compound	functional	remark	ΔVT [V]
amorphous SiO2/HfO2 with an oxide layer of 50% Mo and 50% Tm	ML-r2SCAN	a learned potential made the glass; this method failed a lab check; the HfO2 is largely crystalline	-0.130
a-SiO2/a-HfO2 interface with Ce–Tm oxide interlayer (cation ratio 50:50)	ML-r2SCAN	a learned potential made the glass; this method failed a lab check; the HfO2 is largely crystalline	-0.381